Estimated by a model fitted to DFT

| compound | space group | system | theory | remark | result |
|---|---|---|---|---|---|
| 4H-SiC | P63mc | Ti on Si's site next to interstitial Li | ML-HSE06 | shallow levels aren't counted | transition level above valence band (+1/0) 2.36 eV |
| sapphire (Al2O3) | - | Ni–W complex (Ni_i–W_Al) | ML-predicted HSE06 | shallow levels aren't counted | transition level above valence band (0/-1) 6.29 eV |
| monoclinic HfO2 | P21/c | P on Hf's site next to Y on Hf's site | ML-predicted HSE06 | shallow levels aren't counted | transition level above valence band (+1/0) 0.58 eV |
| wurtzite GaN | P6_3mc | Fe–C complex (Fe_i–C_N) | ML-HSE06 | shallow levels aren't counted | transition level above valence band (+1/0) 1.86 eV |
| monoclinic ZrO2 | - | vacancy–Lu complex (V_O–Lu_Zr) | estimated HSE06 | - | binding energy (positive if they attract) (Lu_Zr(-1) + v_O(+2) → Lu_Zr–v_O(+1)) 0.65 eV |
| c-Si | - | Sn–La complex (Sn_Si–La_Si) | surrogate HSE06 | shallow levels aren't counted | transition level above valence band (0/-1) 0.91 eV |